- Sr3Ni4Ir2As6 in Immm, #71: ML-r2SCAN absorption cross section per unit volume of a small sphere in water from 700 to 1350 nm 7.63 μm²/μm³
- Y3Pd3Mo8 in C2/m: ML-r2SCAN absorption cross section per unit volume of a small sphere in water from 700 to 1350 nm 3.65 μm²/μm³
- La3In2Sn in Cmmm, #65: ML-r2SCAN absorption cross section per unit volume of a small sphere in water from 700 to 1350 nm 4.47 μm²/μm³
- Mo2NbSi in Fm-3m: ML-r2SCAN absorption cross section per unit volume of a small sphere in water from 700 to 1350 nm 4.16 μm²/μm³
- MgRhIn4 in Cmcm: ML-r2SCAN absorption cross section per unit volume of a small sphere in water from 700 to 1350 nm 3.51 μm²/μm³
- BaTi6Zn4Pt5 in Cmcm: ML-r2SCAN absorption cross section per unit volume of a small sphere in water from 700 to 1350 nm 4.46 μm²/μm³
- CaCu6As2 in P4/mmm, #123: ML-r2SCAN absorption cross section per unit volume of a small sphere in water from 700 to 1350 nm 7.17 μm²/μm³
- Nb2OGe in P21, #4: ML-r2SCAN absorption cross section per unit volume of a small sphere in water from 700 to 1350 nm 4.20 μm²/μm³
- Sr2Ni3PtHf2 in P3m1, #156: ML-r2SCAN absorption cross section per unit volume of a small sphere in water from 700 to 1350 nm 6.75 μm²/μm³
- Pt3GaSi2 in P6/mmm, #191: ML-r2SCAN absorption cross section per unit volume of a small sphere in water from 700 to 1350 nm 5.84 μm²/μm³
- ScMg2Cu4Al in R-3m, #166: ML-r2SCAN absorption cross section per unit volume of a small sphere in water from 700 to 1350 nm 4.77 μm²/μm³
- RuAu5Zn4 in P4/mmm, #123: ML-r2SCAN absorption cross section per unit volume of a small sphere in water from 700 to 1350 nm 2.73 μm²/μm³